Estimates for ideal, clean interfaces

* SrSn(001) on tetragonal YSi2(101): ML-r²SCAN+rVV10 W_sep 1.14 J m-2
* TbN(100) on BaZnF4(010): ML-r²SCAN+rVV10 W_sep 0.75 J m-2
* Pm-3m ScRh3(100) on P63/mmc V2AlC(10-10): ML-r²SCAN+rVV10 W_sep 3.75 J m-2
* Cu(100) on CrB(010): ML-r²SCAN+rVV10 W_sep 3.55 J m-2
* Cmcm YSi(010) on P63/m AcCl3(10-10): ML-r²SCAN+rVV10 (remark: this method failed a lab check: work of separation) W_sep 0.46 J m-2
* Bi(0001) on V6C5(0001): ML-r²SCAN+rVV10 W_sep 1.14 J m-2
* β-W(110) on La2BiO2(101): ML-r²SCAN+rVV10 W_sep 2.69 J m-2
* Cmcm Zr3AlN(021) on P-3m1 ZrS2(0001): ML-r²SCAN+rVV10 (remark: this method failed a lab check: work of separation) W_sep 1.94 J m-2
* Ti3AlN(110) on Sn(100): ML-r²SCAN+rVV10 W_sep 3.15 J m-2
* Os(10-11) on Ba2MgWO6(111): ML-r²SCAN+rVV10 (remark: this method failed a lab check: work of separation) W_sep 1.64 J m-2
* interface between Li(110) and HfO2(001) (tetragonal zirconia structure): ML-r²SCAN+rVV10 (remark: this method failed a lab check: a work of adhesion's change between two substrates) W_sep 1.41 J m-2
* NbAu2(10-10) on BaMg2Sb2(10-11): ML-r²SCAN+rVV10 (remark: this method failed a lab check: work of separation) W_sep 1.95 J m-2
* Na(110) on LiYF4(101) (scheelite structure): ML-r²SCAN+rVV10 (remark: this method failed a lab check: a work of adhesion's change between two substrates) W_sep 0.43 J m-2
* ZnSnF6(01-12) on rhombohedral LaAlO3(11-20): ML-r²SCAN+rVV10 W_sep 1.36 J m-2
* YB2(11-20) on YGe(001): ML-r²SCAN+rVV10 W_sep 2.18 J m-2
* SrF2(111) on LiCl(100): ML-r²SCAN+rVV10 W_sep 0.51 J m-2
* TiO2(101) [P4_2/mnm] on Sb2TeSe2(0001): ML-r²SCAN+rVV10 W_sep 0.29 J m-2
* FePt(101) on PbBr2(100): ML-r²SCAN+rVV10 (remark: this method failed a lab check: work of separation) W_sep 0.8 J m-2
* Nb(111) on BP(110): ML-r²SCAN+rVV10 (remark: this method failed a lab check: work of separation) W_sep 3.1 J m-2
* P42/n Nb3Si(110) on P63/mcm Ti5Si3(10-10): ML-r²SCAN+rVV10 W_sep 4.7 J m-2
* ZrC(100) on CrBr3(0001): ML-r²SCAN+rVV10 (remark: this method failed a lab check: work of separation) W_sep 0.51 J m-2
* ZrMo2(111) on Co2FeAl(111): ML-r²SCAN+rVV10 W_sep 4.99 J m-2
* P6/mmm YSi2(10-11) on F-43m CuBr(111)A: ML-r²SCAN+rVV10 (remark: this method failed a lab check: work of separation) W_sep 0.95 J m-2
* ScGe(111) on In(001): ML-r²SCAN+rVV10 W_sep 1.26 J m-2
* Cu(100) on Ru7B3(0001): ML-r²SCAN+rVV10 W_sep 3.84 J m-2
* CuS2(110) on Y2C3(110): ML-r²SCAN+rVV10 W_sep 3.24 J m-2
* Fm-3m Al(110) on Fm-3m Co2FeAl(111): ML-r²SCAN+rVV10 W_sep 4.39 J m-2
* CoB(001) on Be(0001): ML-r²SCAN+rVV10 W_sep 4.3 J m-2
* TaNi3(010) on Pd2Si(10-10): ML-r²SCAN+rVV10 W_sep 4.15 J m-2
* Pm-3m Ni3Si(111) on I-42d ZnSnAs2(110): ML-r²SCAN+rVV10 (remark: this method failed a lab check: work of separation) W_sep 2 J m-2
* Fm-3m NaF(100) on I-42m Cu2CdSiTe4(001): ML-r²SCAN+rVV10 W_sep 0.31 J m-2
* YAg(111) on BaSi2O5(100): ML-r²SCAN+rVV10 (remark: this method failed a lab check: work of separation) W_sep 1.1 J m-2